Compound, Symmetry, Method, Remark, Result
cubic MgS(100) with a hexagonal Cr2AlC(0001) overlayer, -, ML-r2SCAN+rVV10 with HSE06 band edges, this method failed a lab check, Schottky barrier to the conduction band 0.33 eV
trigonal Si3N4(10-10) deposited on cubic Xe(111), -, ML-r2SCAN+rVV10 with HSE06 band edges, -, VBO (film relative to the substrate) 1.44 eV
amorphous Si34Ga7Se59, -, ML-r2SCAN+D3, a learned potential made the glass, formation energy per atom (ΔE_f) -0.37 eV/atom
CsRbSSe, "P3m1, #156", ML-r2SCAN+rVV10, -, conduction-band effective mass 0.45 m₀